Compound & Method & Remark & Ideal work of separation (W$_{sep}$) [J/m²] \\
\hline
pyrochlore La$_{2}$Zr$_{2}$O$_{7}$ (110)/rhombohedral LiTaO$_{3}$ (11$\bar{2}$0) junction & ML-r2SCAN+rVV10 & this method failed a lab check & 1.33 \\
P-3m1 Sc2C(0001) on Pna21 MgSiN2(010) & ML-r2SCAN+rVV10 & this method failed a lab check & 2.59 \\
orthorhombic Sc$_{2}$S$_{3}$ (111)/WC-type MoP (10$\bar{1}$0) junction & ML-r2SCAN+rVV10 & this method failed a lab check & 0.66 \\
orthorhombic CaSO$_{4}$ (100)/orthorhombic Sb$_{2}$S$_{3}$ (100) junction & ML-r2SCAN+rVV10 & this method failed a lab check & 0.27 \\
cubic SiC$_{2}$N$_{4}$ (110)/tetragonal FePt (001) junction & ML-r2SCAN+rVV10 & this method failed a lab check & 1.46 \\
P-6m2 NbN(10-10) on R-3m Ba3P2O8(0001), fit 2 & ML-r2SCAN+rVV10 & this method failed a lab check & 0.40 \\
rock-salt HoAs (100)/fcc Cu (111) junction & ML-r2SCAN+rVV10 & this method failed a lab check & 1.90 \\
cubic ScSe (100)/cubic CaS (100) junction, fit 2 & ML-r2SCAN+rVV10 & this method failed a lab check & 0.50 \\
cubic Cu$_{3}$Au (100)/orthorhombic CsS (101) junction, fit 3 & ML-r2SCAN+rVV10 & this method failed a lab check & 0.74 \\
chalcopyrite CaGeN$_{2}$ (101)/hexagonal AuSn (0001) junction & ML-r2SCAN+rVV10 & this method failed a lab check & 1.92 \\
hexagonal WC (10$\bar{1}$0)/hexagonal Nb$_{4}$AlC$_{3}$ (0001) junction & ML-r2SCAN+rVV10 & this method failed a lab check & 5.65 \\
orthorhombic AlInN$_{2}$ (100) [wurtzite (11-20)]/hexagonal BeO (11$\bar{2}$0) junction, fit 2 & ML-r2SCAN+rVV10 & this method failed a lab check & 1.33 \\
γ′-Cu$_{3}$Al (100)/trigonal Hf$_{2}$N$_{2}$S (0001) junction & ML-r2SCAN+rVV10 & this method failed a lab check & 1.39 \\
R-3m CaCN2(01-12) on P-3m1 Sm2O2S(0001), fit 2 & ML-r2SCAN+rVV10 & this method failed a lab check & 0.89 \\
Fm-3m Al(110) on Ia-3d Y3Al5O12(110) & ML-r2SCAN+rVV10 & this method failed a lab check & 1.89 \\
D022 NbGa$_{3}$ (112)/cubic TiC (100) junction & ML-r2SCAN+rVV10 & this method failed a lab check & 2.37 \\
hexagonal TiSe (10$\bar{1}$0)/hexagonal NbSe$_{2}$ (0001) junction & ML-r2SCAN+rVV10 & this method failed a lab check & 0.77 \\
WC-type MoP (10$\bar{1}$1)/tetragonal Cu$_{2}$CdSiTe$_{4}$ (001) junction & ML-r2SCAN+rVV10 & this method failed a lab check & 1.58 \\
cubic BaNbO$_{3}$ (100)/tetragonal YSi$_{2}$ (103) junction & ML-r2SCAN+rVV10 & this method failed a lab check & 1.43 \\
orthorhombic Hf$_{3}$AlN (001)/orthorhombic MgB$_{7}$ (001) junction, fit 2 & ML-r2SCAN+rVV10 & this method failed a lab check & 3.14 \\
fcc Au (110)/orthorhombic AgCu$_{2}$PS$_{4}$ (010) junction & ML-r2SCAN+rVV10 & this method failed a lab check & 0.93 \\
orthorhombic TiGe$_{2}$ (010)/tetragonal Si$_{3}$Ge (110) [diamond structure (100)] junction & ML-r2SCAN+rVV10 & this method failed a lab check & 2.12 \\
CsCl-type TmTl (111)/tetragonal AlInAs$_{2}$ (112) [zincblende (110)] junction & ML-r2SCAN+rVV10 & this method failed a lab check & 1.69 \\
I4/mmm Gd2BiO2(103) on I-4 Cu2ZnSnSe4(001) & ML-r2SCAN+rVV10 & this method failed a lab check & 1.16 \\